triclinic Sn$_5$Ge$_2$As$_2$S$_{13}$ (No. 2), substitutional selenium on the sulfur site (Se$_{S}$) / an ML model of the study of a defect (r2SCAN+rVV10, against HSE06's band edges) (remark: further charges may be stable) / defect's formation energy in mid-gap, under the growth that favours it -0.02 eV
Cu2MgSiTe2S2 (C2), vacancy on the Mg sublattice, at the allowed chemical potentials that minimize its formation energy / ML-r2SCAN with HSE06 band edges (remark: further charges may be stable) / formation energy with Fermi level in mid gap 0.34 eV
tetragonal SrLa$_2$Gd$_2$O$_7$ (No. 139), hydrogen interstitial (H$_{i}$), in the growth that favours it most / ML-r2SCAN with HSE06 band edges (remark: further charges may be stable) / formation energy with Fermi level in mid gap 0.57 eV
tetragonal Cu$_2$MgSnTe$_4$ (No. 121), substitutional nickel on the copper site (Ni$_{Cu}$), in the growth that favours it most / ML-r2SCAN+rVV10 with HSE06 band edges (remark: further charges may be stable) / formation energy with Fermi level in mid gap 0.81 eV
Ga3AlP4 (I-42m), Sc on Al's site / an ML model of the study of a defect (r2SCAN, against HSE06's band edges) (remark: further charges may be stable) / defect's formation energy in mid-gap, under the growth that favours it 1.66 eV
palmierite (K$_2$Pb(SO$_4$)$_2$), substitutional barium on the potassium site (Ba$_{K}$), in the growth that favours it most / ML-r2SCAN with HSE06 band edges (remark: further charges may be stable) / formation energy with Fermi level in mid gap 0.31 eV
cubic ordered Mg$_{0.75}$Cd$_{0.25}$Te (No. 215), hydrogen interstitial (H$_{i}$) / an ML model of the study of a defect (r2SCAN+rVV10, against HSE06's band edges) (remark: further charges may be stable) / defect's formation energy in mid-gap, under the growth that favours it 2.01 eV
hexagonal BeTe (No. 186), substitutional fluorine on the tellurium site (F$_{Te}$), in the growth that favours it most / ML-r2SCAN with HSE06 band edges (remark: further charges may be stable) / formation energy with Fermi level in mid gap 3.01 eV
Zn6Sn3Ge3B2P14 (P21/c), Sn vacancy, in the growth that favours it most / ML-r2SCAN with HSE06 band edges (remark: further charges may be stable) / formation energy with Fermi level in mid gap 2.03 eV
tetragonal CdAl$_2$Te$_4$ (No. 82), substitutional niobium on the tellurium site (Nb$_{Te}$), in the growth that favours it most / ML-r2SCAN+rVV10 with HSE06 band edges (remark: further charges may be stable) / formation energy with Fermi level in mid gap 3.41 eV
orthorhombic Ca$_2$Sn, substitutional antimony on the tin site (Sb$_{Sn}$), in the growth that favours it most / ML-r2SCAN with HSE06 band edges (remark: further charges may be stable) / formation energy with Fermi level in mid gap 0.05 eV
monoclinic K$_3$AlTe$_3$ (No. 14), antisite potassium on the tellurium sublattice (K$_{Te}$), in the growth that favours it most / ML-r2SCAN with HSE06 band edges (remark: further charges may be stable) / formation energy with Fermi level in mid gap 1.77 eV
hexagonal SrSe$_2$ (No. 194), substitutional fluorine on the selenium site (F$_{Se}$), in the growth that favours it most / ML-r2SCAN with HSE06 band edges (remark: further charges may be stable) / formation energy with Fermi level in mid gap 1.06 eV
monoclinic SrCuCrS$_3$ (No. 11), zinc interstitial (Zn$_{i}$), in the growth that favours it most / ML-r2SCAN+rVV10 with HSE06 band edges (remark: further charges may be stable) / formation energy with Fermi level in mid gap 2.86 eV
Y3AlO6 (Cmc21), Mg on Al's site, in the growth that favours it most / ML-r2SCAN with HSE06 band edges (remark: further charges may be stable) / formation energy with Fermi level in mid gap -0.31 eV
rhombohedral BiScTe$_3$ (No. 160), substitutional strontium on the bismuth site (Sr$_{Bi}$), in the growth that favours it most / ML-r2SCAN+rVV10 with HSE06 band edges (remark: further charges may be stable) / formation energy with Fermi level in mid gap 0.07 eV
triclinic C$_{14}$H$_{10}$N$_4$O$_4$ (No. 2), interstitial nitrogen (N$_{i}$), in the growth that favours it most / ML-r2SCAN with HSE06 band edges (remark: further charges may be stable) / formation energy with Fermi level in mid gap 2.42 eV
tetragonal ZnCN$_2$ (No. 122), beryllium interstitial (Be$_{i}$) / an ML model of the study of a defect (r2SCAN, against HSE06's band edges, with one trapped carrier's self-interaction removed) (remark: further charges may be stable) / defect's formation energy in mid-gap, under the growth that favours it 2.70 eV
orthorhombic La$_3$TaO$_7$ (No. 63), substitutional chlorine on the oxygen site (Cl$_{O}$) / an ML model of the study of a defect (r2SCAN, against HSE06's band edges) (remark: further charges may be stable) / defect's formation energy in mid-gap, under the growth that favours it 0.58 eV
monoclinic Ni$_3$O$_4$ (No. 14), substitutional titanium on the nickel site (Ti$_{Ni}$) / an ML model of the study of a defect (r2SCAN+rVV10, against HSE06's band edges) (remark: further charges may be stable) / defect's formation energy in mid-gap, under the growth that favours it 0.69 eV
LiCoS2 (P-3m1), S vacancy, in the growth that favours it most / ML-r2SCAN+rVV10 with HSE06 band edges (remark: further charges may be stable) / formation energy with Fermi level in mid gap 1.83 eV
tetragonal La$_2$Zn$_2$O$_2$Te$_2$Se (No. 119), substitutional nitrogen on the selenium site (N$_{Se}$) / an ML model of the study of a defect (r2SCAN, against HSE06's band edges) (remark: further charges may be stable) / defect's formation energy in mid-gap, under the growth that favours it 2.09 eV
tetragonal AgGaS$_2$ (No. 122), gallium vacancy (V$_{Ga}$), in the growth that favours it most / ML-r2SCAN+rVV10 with HSE06 band edges (remark: further charges may be stable) / formation energy with Fermi level in mid gap 2.13 eV
tetragonal ordered ZnTe$_{0.5}$Se$_{0.5}$ (No. 122), substitutional fluorine on the selenium site (F$_{Se}$), in the growth that favours it most / ML-r2SCAN+rVV10 with HSE06 band edges (remark: further charges may be stable) / formation energy with Fermi level in mid gap 1.47 eV
rhombohedral MgGeO$_3$ (No. 148), substitutional cobalt on the magnesium site (Co$_{Mg}$), in the growth that favours it most / ML-r2SCAN with HSE06 band edges (remark: further charges may be stable) / formation energy with Fermi level in mid gap 0.09 eV
hexagonal SnS$_2$ (No. 186), substitutional nickel on the tin site (Ni$_{Sn}$), in the growth that favours it most / ML-r2SCAN+rVV10 with HSE06 band edges (remark: further charges may be stable) / formation energy with Fermi level in mid gap 0.96 eV
hexagonal LiTaO$_2$ (No. 194), substitutional fluorine on the oxygen site (F$_{O}$), in the growth that favours it most / ML-r2SCAN with HSE06 band edges (remark: further charges may be stable) / formation energy with Fermi level in mid gap 2.55 eV
tetragonal Ag$_2$HgSiS$_4$ (No. 121), substitutional phosphorus on the silicon site (P$_{Si}$), in the growth that favours it most / ML-r2SCAN with HSE06 band edges (remark: further charges may be stable) / formation energy with Fermi level in mid gap 0.21 eV
monoclinic RbSe$_2$O$_3$ (No. 9), hydrogen interstitial (H$_{i}$), in the growth that favours it most / ML-r2SCAN with HSE06 band edges (remark: further charges may be stable) / formation energy with Fermi level in mid gap 1.07 eV
cubic double perovskite Ba$_2$CaMoO$_6$, barium vacancy (V$_{Ba}$), in the growth that favours it most / ML-r2SCAN with HSE06 band edges (remark: further charges may be stable) / formation energy with Fermi level in mid gap 2.21 eV
cubic Cd$_3$BeSe$_4$ (No. 215), substitutional manganese on the beryllium site (Mn$_{Be}$), in the growth that favours it most / ML-r2SCAN+rVV10 with HSE06 band edges (remark: further charges may be stable) / formation energy with Fermi level in mid gap -0.21 eV
hexagonal BiTa$_7$O$_{19}$ (No. 188), substitutional hafnium on the tantalum site (Hf$_{Ta}$), in the growth that favours it most / ML-r2SCAN with HSE06 band edges (remark: further charges may be stable) / formation energy with Fermi level in mid gap 0.14 eV